# A fitted model's guesses

Crystal  Space group  Functional  Remark  Highest Γ-point phonon frequency [cm-1]
Ca₄AsNO  Cmcm, #63  ML-r2SCAN+rVV10  without LO-TO splitting  563